| Formula | Symmetry | System | Functional | Remark | Result |
|---|---|---|---|---|---|
| La$_2$Mg$_2$Nb$_2$Ga$_6$NiO$_{20}$ | C2/c | - | ML-r2SCAN+U | - | estimated bandgap 3.20 eV |
| ZnMgSi$_2$N$_4$ | Pmn2$_1$ | (010) slab | ML-r²SCAN | - | ionization potential (IP) 5.20 eV |
| amorphous Ni57Zr30Ti13 oxide | - | - | ML-r2SCAN+rVV10 | a learned potential made the glass | Young's modulus of elasticity 122 GPa |
| Ti$_4$ON | P$\bar{3}$m1 | (01$\bar{1}$1) slab | ML-r²SCAN | - | workfunction 3.66 eV |